These calculated values have been blurred a little, so none is exact

Within approximate HSE06, As on Si's site next to Mg on Si's site in α-quartz SiO2 (P3221) (remark: the host may rearrange around As_Si–Mg_Si(+1)) is found to have a (+/0) thermodynamic transition level above the valence band edge of 2.06 eV.
The As_Ga–Ga_As center in zinc-blende gallium arsenide (F-43m, #216) was studied in approximate HSE06, where its E_bind (> 0 is attractive) for (As_Ga–Ga_As)^0 from As_Ga^+ + Ga_As^- equals 2.44 eV.
The Zr_La–H_i center in A-lanthanum oxide was studied in approximate HSE06 (remark: a level of Zr_La(0) may be missing), where its E_bind (> 0 is attractive) for neutral pair from neutral constituents equals 3.42 eV.
The N_S–Ta_W center in 2H-tungsten disulfide was studied in approximate HSE06, where its (0/-) thermodynamic transition level above the valence band edge equals 0.27 eV.
Sr on Hf's site next to Ti on Hf's site in HfO2 (Pca21) was studied in approximate HSE06 (remark: the host may rearrange around Sr_Hf–Ti_Hf(+2); the host may rearrange around Sr_Hf–Ti_Hf(+1)), where its (2+/+) thermodynamic transition level above the valence band edge equals 0.61 eV.
Diffusion of interstitial Ga in carbon (Fd-3m, #227) (diamond-cubic, +1 charge state) was studied in approximate r²SCAN, where its migration barrier Em in the [0 1 1] direction equals 3.8 eV.
Diffusion of interstitial S in silicon carbide (F-43m, #216) (3C, +2 charge state) was studied in approximate r²SCAN, where its migration barrier for 3D diffusion equals 2.6 eV.
Within approximate HSE06, the Li_Zn–V_Ga center in IGZO (P2/m, #10) (ordered alloy) (remark: Li_Zn–v_Ga(0) can rearrange into a lower defect; the host may rearrange around Li_Zn–v_Ga(-1); Li_Zn–v_Ga can rearrange into a lower defect) is found to have a (0/-) thermodynamic transition level above the valence band edge of 1.32 eV.
The Ca_Al–Hf_Al center in corundum (alumina) was studied in approximate HSE06, where its (+/0) thermodynamic transition level above the valence band edge equals 0.55 eV.
The Si_Ga–H_i center in 3C-gallium phosphide was studied in approximate HSE06, where its E_bind (> 0 is attractive) for (Si_Ga–H_i)^0 from Si_Ga^+ + H_i^- equals 0.75 eV.
Within approximate HSE06, the Ge_Ga–Ge_Ga center in beta-gallium oxide is found to have an E_bind (> 0 is attractive) for neutral pair from neutral constituents of -0.11 eV.
B on Si's site next to F on O's site in HfSiO4 (I41/amd) was studied in approximate HSE06, where its E_bind (> 0 is attractive) for (B_Si–F_O)^+ from B_Si^0 + F_O^+ equals 1.16 eV.
Within approximate HSE06, the Ga_Si–Ga_Si center in diamond cubic silicon (Fd-3m, #227) is found to have a (-/2-) thermodynamic transition level above the valence band edge of 0.64 eV.
Within approximate HSE06, the Ca_Al–Y_Al center in wurtzite aluminum nitride (P63mc, #186) is found to have a (0/-) thermodynamic transition level above the valence band edge of 1.1 eV.
Diffusion of interstitial Al in scandium oxide (Ia-3, #206) (bixbyite, +3 charge state) was studied in approximate r²SCAN, where its migration barrier for 3D diffusion equals 1.85 eV.
Within approximate HSE06, C on O's site next to La on Zr's site in monoclinic ZrO2 (P21/c) (remark: the host may rearrange around C_O(+4)) is found to have an E_bind (> 0 is attractive) for (C_O–La_Zr)^3+ from C_O^4+ + La_Zr^- of 1.57 eV.
The N_O–W_Hf center in HZO (Pc, #7) (ordered alloy) was studied in approximate HSE06 (remark: a level of N_O–W_Hf may be missing), where its (3+/+) thermodynamic transition level below the conduction band edge equals 4.12 eV.